We used a machine-learned model to estimate what the named method would give for every value below; these are not calculations or measurements. Some random noise has been added.

For the silver-lithium pair (AgGa–LiGa) in beta-gallium(III) oxide, the ML-HSE06 hybrid DFT binding energy (positive if they attract) (between neutral defects) is about 1.1 eV.
For reference, the ML-HSE06 hybrid DFT binding energy of the complex for neutral pair from neutral constituents (isolated defects minus complex) for a defect pair of W replacing La and an interstitial Nb atom in rhombohedral lanthanum aluminate is 6.1 eV.
For Bi on O's site next to Ge on Si's site in α-quartz SiO2 (P3221), the binding energy (positive if they attract) (between neutral defects) at the ML-HSE06 hybrid DFT level of theory is about -0.1 eV.
For Sb at the Ga position paired with Si at the Ga position in GaP (gallium phosphide), we find the ML-HSE06 hybrid DFT association energy (neutral pair from neutral constituents, positive if bound) to be 0.0 eV.
